# Values estimated by a neural network for materials that may not exist

Formula; Space group; System; Theory; Remark; Ionization potential [eV]
SrMgF4; P4/nmm; (001) surface, from the bulk band edges; ML-HSE06 hybrid DFT; -; 9.7
KPrCdZnS4; P3m1; (11-23) surface, from the bulk band edges; ML-r2SCAN meta-GGA; 4f levels left out; 5.2
(11-20)-oriented Ba4OI6 surface; P6_3mc; from the bulk band edges; ML-r²SCAN+rVV10; -; 6.2
(100)-oriented CuSiO3 surface; P2_12_12_1; from the bulk band edges; ML-HSE06 hybrid DFT; -; 8.1
(110)-oriented GaCsP2 surface; P-42_1m; from the bulk band edges; ML-r²SCAN+rVV10; -; 3.2
(101)-oriented MnNi3O5 surface; C2/m; from the bulk band edges; ML-r²SCAN+U; -; 5.7
CaN2Br2; C2/m; (001) surface, from the bulk band edges; ML-r2SCAN meta-GGA; -; 7.7
(01-1)-oriented Ag3MgAsS5 surface; P-1; from the bulk band edges; ML-r2SCAN meta-GGA; -; 5.9
(011)-oriented MgLaCsTe3 surface; Cmcm; from the bulk band edges; ML-r²SCAN+rVV10; -; 5.1
(10-11)-oriented Nb3VO6 surface; R-3; from the bulk band edges; ML-r²SCAN+U; -; 4.1
Ag2MgHfO4; P2/m; (011) surface, from the bulk band edges; ML-HSE06 hybrid DFT; -; 6.0
(010)-oriented RuMn2Ta3O12 surface; Pnna; from the bulk band edges; ML-HSE06 hybrid DFT; -; 6.6
CdInPSe; R3m; (0001) surface, from the bulk band edges; ML-HSE06 hybrid DFT; -; 5.6
(111)-oriented Sr32Se31 surface; Pm-3m; from the bulk band edges; ML-r2SCAN meta-GGA; -; 3.3
(10-3)-oriented HfGaBO5 surface; P2_1/c; from the bulk band edges; ML-r2SCAN meta-GGA; -; 7.9
(131)-oriented Ru2OBr8 surface; C2/m; from the bulk band edges; ML-HSE06 hybrid DFT; -; 7.0